Approximate values from a learned model for possibly hypothetical materials.

ML-r2SCAN+rVV10 predicts that glassy germanium gallium oxide (Ge0.77Ga0.23O1.885) (remark: a learned potential made the glass) has a density of 3.93 g/cm³.